Predictions of a model fitted to DFT for materials that may not exist

HgZnS (Hg fraction 0.5)/SiGe (Ge fraction 0.875) heterojunction, strained to Si₀.₅₆₂₅Ge₀.₄₃₇₅ (001); ML-HSE06 with spin–orbit coupling (remark: this method failed a lab check); conduction band offset E_c(Si₀.₁₂₅Ge₀.₈₇₅) − E_c(Hg₀.₅Zn₀.₅S): 0.7 eV
InAlAs (In fraction 0.5)/AlAsP (P fraction 0.5) heterojunction, strained to InP (110); ML-HSE06 with spin–orbit coupling (remark: this method failed a lab check); conduction band offset E_c(AlAs₀.₅P₀.₅) − E_c(In₀.₅Al₀.₅As): -0.1 eV
InAlAs (In fraction 0.9375)/HgZnSe (Hg fraction 0.3125) heterojunction, strained to In₀.₄₃₇₅Ga₀.₅₆₂₅Sb (001); ML-HSE06 with spin–orbit coupling (remark: this method failed a lab check); conduction band offset E_c(Hg₀.₃₁₂₅Zn₀.₆₈₇₅Se) − E_c(In₀.₉₃₇₅Al₀.₀₆₂₅As): 0.2 eV
ZnCdS (Zn fraction 0.375)/InAlP (In fraction 0.5) heterojunction, strained to GaAs (001); ML-HSE06 with spin–orbit coupling (remark: this method failed a lab check); conduction band offset E_c(In₀.₅Al₀.₅P) − E_c(Zn₀.₃₇₅Cd₀.₆₂₅S): 0.6 eV
Zn₀.₅₆₂₅Cd₀.₄₃₇₅S₀.₃₁₂₅Se₀.₆₈₇₅/Zn₀.₃₇₅Cd₀.₃₁₂₅Mg₀.₃₁₂₅Se heterojunction, strained to InP (001); ML-HSE06 with spin–orbit coupling (remark: this method failed a lab check); conduction band offset E_c(Zn₀.₃₇₅Cd₀.₃₁₂₅Mg₀.₃₁₂₅Se) − E_c(Zn₀.₅₆₂₅Cd₀.₄₃₇₅S₀.₃₁₂₅Se₀.₆₈₇₅): 0.2 eV
AlAs0.6875P0.3125/In0.1875Ga0.8125As0.3125P0.6875 on In0.375Ga0.625As(001); ML-HSE06 with spin–orbit coupling (remark: this method failed a lab check); conduction band offset E_c(In₀.₁₈₇₅Ga₀.₈₁₂₅As₀.₃₁₂₅P₀.₆₈₇₅) − E_c(AlAs₀.₆₈₇₅P₀.₃₁₂₅): 0.1 eV
AlGaAs (Al fraction 0.375)/GaPSb (Sb fraction 0.375) heterojunction, strained to GaAs (001); ML-HSE06 with spin–orbit coupling (remark: this method failed a lab check); conduction band offset E_c(GaP₀.₆₂₅Sb₀.₃₇₅) − E_c(Al₀.₃₇₅Ga₀.₆₂₅As): 0.1 eV
InAs/InGaSb (In fraction 0.375) heterojunction, strained to InP (110); ML-HSE06 with spin–orbit coupling (remark: this method failed a lab check); conduction band offset E_c(In₀.₃₇₅Ga₀.₆₂₅Sb) − E_c(InAs): 0.6 eV
In₀.₆₂₅Al₀.₁₈₇₅Ga₀.₁₈₇₅As/InGaAs (In fraction 0.125) heterojunction, strained to InAs (001); ML-HSE06 with spin–orbit coupling (remark: this method failed a lab check); conduction band offset E_c(In₀.₁₂₅Ga₀.₈₇₅As) − E_c(In₀.₆₂₅Al₀.₁₈₇₅Ga₀.₁₈₇₅As): -0.1 eV
InAlAs (In fraction 0.1875)/In₀.₁₈₇₅Al₀.₂₅Ga₀.₅₆₂₅As₀.₂₅Sb₀.₇₅ heterojunction, strained to AlAs₀.₁₂₅Sb₀.₈₇₅ (001); ML-HSE06 with spin–orbit coupling (remark: this method failed a lab check); conduction band offset E_c(In₀.₁₈₇₅Al₀.₂₅Ga₀.₅₆₂₅As₀.₂₅Sb₀.₇₅) − E_c(In₀.₁₈₇₅Al₀.₈₁₂₅As): 0.0 eV
GaSb/AlAsSb (Sb fraction 0.8125) heterojunction, strained to GaAs (001); ML-HSE06 with spin–orbit coupling (remark: this method failed a lab check); conduction band offset E_c(AlAs₀.₁₈₇₅Sb₀.₈₁₂₅) − E_c(GaSb): -0.2 eV
GaP/In₀.₁₈₇₅Al₀.₈₁₂₅As₀.₇₅Sb₀.₂₅ heterojunction, strained to In₀.₀₆₂₅Al₀.₉₃₇₅P (001); ML-HSE06 with spin–orbit coupling (remark: this method failed a lab check); conduction band offset E_c(In₀.₁₈₇₅Al₀.₈₁₂₅As₀.₇₅Sb₀.₂₅) − E_c(GaP): -0.4 eV
InAsP (P fraction 0.5)/InP heterojunction, strained to InAs₀.₄₃₇₅P₀.₅₆₂₅ (110); ML-HSE06 with spin–orbit coupling (remark: this method failed a lab check); conduction band offset E_c(InP) − E_c(InAs₀.₅P₀.₅): 0.1 eV
AlP/GaAsP (P fraction 0.5625) heterojunction, strained to InP (110); ML-HSE06 with spin–orbit coupling (remark: this method failed a lab check); conduction band offset E_c(GaAs₀.₄₃₇₅P₀.₅₆₂₅) − E_c(AlP): -0.1 eV
Ge/MgTe heterojunction, strained to GaAs (001); ML-HSE06 with spin–orbit coupling (remark: this method failed a lab check); conduction band offset E_c(MgTe) − E_c(Ge): 0.4 eV
InP/AlAsSb (Sb fraction 0.4375) heterojunction, strained to GaSb (001); ML-HSE06 with spin–orbit coupling (remark: this method failed a lab check); conduction band offset E_c(AlAs₀.₅₆₂₅Sb₀.₄₃₇₅) − E_c(InP): 0.6 eV
GaSb/Al₀.₆₈₇₅Ga₀.₃₁₂₅As₀.₄₃₇₅Sb₀.₅₆₂₅ heterojunction, strained to GaSb (110); ML-HSE06 with spin–orbit coupling (remark: this method failed a lab check); conduction band offset E_c(Al₀.₆₈₇₅Ga₀.₃₁₂₅As₀.₄₃₇₅Sb₀.₅₆₂₅) − E_c(GaSb): 0.1 eV
Si₀.₇₈₁₂₅Ge₀.₁₂₅Sn₀.₀₉₃₇₅/HgCdS (Hg fraction 0.25) heterojunction, strained to InP (001); ML-HSE06 with spin–orbit coupling (remark: this method failed a lab check); conduction band offset E_c(Hg₀.₂₅Cd₀.₇₅S) − E_c(Si₀.₇₈₁₂₅Ge₀.₁₂₅Sn₀.₀₉₃₇₅): -0.3 eV
In0.1875Al0.8125As0.1875Sb0.8125/Cd0.9375Mg0.0625S0.75Te0.25 on InAs(110); ML-HSE06 with spin–orbit coupling (remark: this method failed a lab check); conduction band offset E_c(Cd₀.₉₃₇₅Mg₀.₀₆₂₅S₀.₇₅Te₀.₂₅) − E_c(In₀.₁₈₇₅Al₀.₈₁₂₅As₀.₁₈₇₅Sb₀.₈₁₂₅): -1.1 eV
In0.9375Ga0.0625As/In0.875Ga0.125As0.125P0.875 on GaSb(110); ML-HSE06 with spin–orbit coupling (remark: this method failed a lab check); conduction band offset E_c(In₀.₈₇₅Ga₀.₁₂₅As₀.₁₂₅P₀.₈₇₅) − E_c(In₀.₉₃₇₅Ga₀.₀₆₂₅As): 0.2 eV
HgMgS (Hg fraction 0.4375)/InGaP (In fraction 0.25) heterojunction, strained to GaAs (001); ML-HSE06 with spin–orbit coupling (remark: this method failed a lab check); conduction band offset E_c(In₀.₂₅Ga₀.₇₅P) − E_c(Hg₀.₄₃₇₅Mg₀.₅₆₂₅S): 0.8 eV
HgZnTe (Hg fraction 0.4375)/CdSeTe (Te fraction 0.1875) heterojunction, strained to MgSe₀.₃₇₅Te₀.₆₂₅ (001); ML-HSE06 with spin–orbit coupling (remark: this method failed a lab check); conduction band offset E_c(CdSe₀.₈₁₂₅Te₀.₁₈₇₅) − E_c(Hg₀.₄₃₇₅Zn₀.₅₆₂₅Te): -0.3 eV
Hg₀.₆₂₅Zn₀.₃₇₅Se₀.₁₂₅Te₀.₈₇₅/Hg₀.₆₂₅Cd₀.₃₇₅S₀.₃₇₅Te₀.₆₂₅ heterojunction, strained to Zn₀.₄₃₇₅Cd₀.₅₆₂₅Te (001); ML-HSE06 with spin–orbit coupling (remark: this method failed a lab check); conduction band offset E_c(Hg₀.₆₂₅Cd₀.₃₇₅S₀.₃₇₅Te₀.₆₂₅) − E_c(Hg₀.₆₂₅Zn₀.₃₇₅Se₀.₁₂₅Te₀.₈₇₅): -0.3 eV
In₀.₆₈₇₅Ga₀.₃₁₂₅As₀.₈₇₅Sb₀.₁₂₅/InAlSb (In fraction 0.125) heterojunction, strained to In₀.₃₁₂₅Ga₀.₆₈₇₅Sb (001); ML-HSE06 with spin–orbit coupling (remark: this method failed a lab check); conduction band offset E_c(In₀.₁₂₅Al₀.₈₇₅Sb) − E_c(In₀.₆₈₇₅Ga₀.₃₁₂₅As₀.₈₇₅Sb₀.₁₂₅): 1.5 eV
Zn₀.₈₁₂₅Mg₀.₁₈₇₅Se₀.₅₆₂₅Te₀.₄₃₇₅/GaAsSb (Sb fraction 0.4375) heterojunction, strained to InP (110); ML-HSE06 with spin–orbit coupling (remark: this method failed a lab check); conduction band offset E_c(GaAs₀.₅₆₂₅Sb₀.₄₃₇₅) − E_c(Zn₀.₈₁₂₅Mg₀.₁₈₇₅Se₀.₅₆₂₅Te₀.₄₃₇₅): -0.4 eV
AlGaAs (Al fraction 0.375)/AlAsP (P fraction 0.25) heterojunction, strained to GaAs (001); ML-HSE06 with spin–orbit coupling (remark: this method failed a lab check); conduction band offset E_c(AlAs₀.₇₅P₀.₂₅) − E_c(Al₀.₃₇₅Ga₀.₆₂₅As): -0.3 eV
InP/Al₀.₀₆₂₅Ga₀.₉₃₇₅As₀.₈₇₅P₀.₁₂₅ heterojunction, strained to InP (001); ML-HSE06 with spin–orbit coupling (remark: this method failed a lab check); conduction band offset E_c(Al₀.₀₆₂₅Ga₀.₉₃₇₅As₀.₈₇₅P₀.₁₂₅) − E_c(InP): 0.0 eV
Al0.6875Ga0.3125Sb/Cd0.3125Mg0.6875S on GaSb(001); ML-HSE06 with spin–orbit coupling (remark: this method failed a lab check); conduction band offset E_c(Cd₀.₃₁₂₅Mg₀.₆₈₇₅S) − E_c(Al₀.₆₈₇₅Ga₀.₃₁₂₅Sb): -0.6 eV
ZnTe/In₀.₂₅Al₀.₇₅As₀.₁₈₇₅Sb₀.₈₁₂₅ heterojunction, strained to In₀.₇₅Al₀.₂₅As (110); ML-HSE06 with spin–orbit coupling (remark: this method failed a lab check); conduction band offset E_c(In₀.₂₅Al₀.₇₅As₀.₁₈₇₅Sb₀.₈₁₂₅) − E_c(ZnTe): -0.4 eV
GaPSb (Sb fraction 0.8125)/AlAsP (P fraction 0.5) heterojunction, strained to GaAs (001); ML-HSE06 with spin–orbit coupling (remark: this method failed a lab check); conduction band offset E_c(AlAs₀.₅P₀.₅) − E_c(GaP₀.₁₈₇₅Sb₀.₈₁₂₅): -0.3 eV
AlP/InP0.5Sb0.5 on InP(001); ML-HSE06 with spin–orbit coupling (remark: this method failed a lab check); conduction band offset E_c(InP₀.₅Sb₀.₅) − E_c(AlP): 0.1 eV
MgZnO (Mg fraction 0.375)/InGaN (In fraction 0.0625) heterojunction, strained to GaN (0001); ML-HSE06 with spin–orbit coupling (remark: this method failed a lab check); conduction band offset E_c(In₀.₀₆₂₅Ga₀.₉₃₇₅N) − E_c(Mg₀.₃₇₅Zn₀.₆₂₅O): -0.3 eV